Surrogate-model predictions

estimated r²SCAN+rVV10 gives the cubic La (111)/Co2Al9 (001) interface an ideal work of separation of 2.56 J m⁻².

estimated r²SCAN+rVV10 gives the diamond-type C (110)/Li (110) interface (remark: this method failed its lab check) an ideal work of separation of 2.53 J m⁻².

estimated r²SCAN+rVV10 predicts that the V (110)/rhombohedral Al2O3 (01-12) interface (remark: this method failed a lab check: work of separation) has an ideal work of separation of 2.31 J m⁻².

estimated r²SCAN+rVV10 gives the V2B3 (010)/Au (110) interface an ideal work of separation of 3.83 J m⁻².

estimated r²SCAN+rVV10 predicts that Pm-3m BaNbO3(110) on P63/mmc V2AlC(0001) has an ideal work of separation of 2.43 J m⁻².

estimated r²SCAN+rVV10 gives the TmIn3 (100)/TiH2 (112) interface an ideal work of separation of 1.98 J m⁻².

estimated r²SCAN+rVV10 gives the NbB (111)/ZnF2 (110) interface (remark: this method failed a lab check: work of separation) an ideal work of separation of 1.71 J m⁻².

estimated r²SCAN+rVV10 gives P63mc InN(0001)B on P-3m1 La2O3(0001) an ideal work of separation of 2.11 J m⁻².